These calculated values have been blurred a little, so none is exact

HfO2 (Pca21), N substituting for O next to substitutional Al on the Hf site
functional: approximate HSE06
ε(-1/-2) above the valence band maximum: 2.51 eV

alpha-quartz SiO2, complex of C in place of one O atom and Ge at a Si site
functional: approximate HSE06
remark: C_O–Ge_Si(+2) has rearranged away from the named sites; C_O–Ge_Si can rearrange into a lower defect
energy of the +2/0 transition above the valence band top: 2.65 eV

4H-SiC (P63mc), Al occupying one Si site next to substitutional B on the C site
functional: approximate HSE06
-1/-2 thermodynamic level (from VBM): 2.13 eV

β-Ga2O3, Al atom occupying a Ga site paired with N substituting for O
functional: approximate HSE06
remark: Al_Ga–N_O(+4) has rearranged away from the named sites; Al_Ga–N_O(+3) has rearranged away from the named sites; the host may rearrange around Al_Ga–N_O(+4)
thermodynamic charge transition level (+4/+3) from the valence band: 0.44 eV

Hf0.5Zr0.5O2 in hafnia's polar orthorhombic form, with Hf and Zr in alternate (001) planes, H_i-H_i complex
functional: approximate HSE06
transition level for 0/-2 relative to the VBM: 3.61 eV

α-Al2O3, 1NN complex of one Mg atom in place of a host Al atom with Mg occupying one Al site
functional: approximate HSE06
remark: the host may rearrange around Mg_Al–Mg_Al(+2)
thermodynamic +2/+1 level above the valence band: 0.3 eV